Predictions of a model fitted to DFT for possibly hypothetical materials (not simulated directly).

According to ML-r²SCAN with HSE06 band edges, a ScNi2Ga/AlSb(110) stack (remark: this method failed a lab check) has an n-type SBH of 0.67 eV.
According to ML-r²SCAN with HSE06 band edges, ZrIr3 on Si(001), with segregated Be (remark: this method failed a lab check) has an n-type SBH of 0.54 eV.
According to ML-r²SCAN with HSE06 band edges, a V3B2/InP(100) stack (remark: this method failed a lab check) has an n-type SBH of 0.37 eV.
At the ML-r²SCAN with HSE06 band edges level, SrGe on ZnS(001) (remark: this method failed a lab check) shows an n-type SBH of 0.75 eV.
At the ML-r²SCAN with HSE06 band edges level, a TaGe2/3C-SiC(100) stack (remark: this method failed a lab check) shows an n-type SBH of 0.49 eV.
According to ML-r²SCAN with HSE06 band edges, a PdSn4/ZnO(0001) stack (remark: this method failed a lab check) has an n-type SBH of -0.11 eV.
At the ML-r²SCAN with HSE06 band edges level, a LaB6/H-terminated diamond(110) stack (remark: this method failed a lab check) shows an n-type SBH of 4.46 eV.
At the ML-r²SCAN with HSE06 band edges level, a TiB/Ge(110) stack (remark: this method failed a lab check) shows an n-type SBH of 0.50 eV.
At the ML-r²SCAN with HSE06 band edges level, a VH2/Ge(111) stack (remark: this method failed a lab check) shows an n-type SBH of 0.57 eV.
At the ML-r²SCAN with HSE06 band edges level, a GdSi/α-Ga2O3(0001) stack (remark: this method failed a lab check; 4f levels left out) shows an n-type SBH of 0.03 eV.
According to ML-r²SCAN with HSE06 band edges, Ni4B3 on GaN(0001) (remark: this method failed a lab check) has an n-type SBH of 1.34 eV.
According to ML-r²SCAN with HSE06 band edges, a MgIn/Si(110) stack, with segregated Au (remark: this method failed a lab check) has an n-type SBH of 0.62 eV.
At the ML-r²SCAN with HSE06 band edges level, a CrGe/Si(111) stack, with segregated Zn (remark: this method failed a lab check) shows an n-type SBH of 0.48 eV.
At the ML-r²SCAN with HSE06 band edges level, a TiSi/AlN(0001) stack (remark: this method failed a lab check) shows an n-type SBH of 2.52 eV.
According to ML-r²SCAN with HSE06 band edges, a Ti3Cu4/AlGaAs2(001) stack (remark: this method failed a lab check) has an n-type SBH of 0.78 eV.
At the ML-r²SCAN with HSE06 band edges level, a Ta2Ni/Si(110) stack (remark: this method failed a lab check) shows an n-type SBH of 0.49 eV.
At the ML-r²SCAN with HSE06 band edges level, a ZrAg/InGaP2(110) stack (remark: this method failed a lab check) shows an n-type SBH of 0.80 eV.
At the ML-r²SCAN with HSE06 band edges level, a Pd5B2/GaN(000-1) stack (remark: this method failed a lab check) shows an n-type SBH of 0.78 eV.
According to ML-r²SCAN with HSE06 band edges, a Nb5Sb4/c-BN(110) stack (remark: this method failed a lab check) has an n-type SBH of 2.90 eV.
According to ML-r²SCAN with HSE06 band edges, ZrNi on ZnO(10-10) (remark: this method failed a lab check) has an n-type SBH of -0.28 eV.
At the ML-r²SCAN with HSE06 band edges level, ScPd on CdSe(0001) (remark: this method failed a lab check) shows an n-type SBH of -0.48 eV.
At the ML-r²SCAN with HSE06 band edges level, a HfNi2/InAlAs2(110) stack (remark: this method failed a lab check) shows an n-type SBH of 0.42 eV.
According to ML-r²SCAN with HSE06 band edges, a LaSn3/AlN(0001) stack (remark: this method failed a lab check) has an n-type SBH of 2.33 eV.
At the ML-r²SCAN with HSE06 band edges level, a Ti2Pd/Ge(111) stack (remark: this method failed a lab check) shows an n-type SBH of 0.47 eV.